Calculated results with some random noise added

[approximate HSE06 hybrid DFT] 4H-SiC (space group P63mc, hexagonal), Cl_C-P_Si complex: (3+/2+) triple donor level above the valence band = 0.6 eV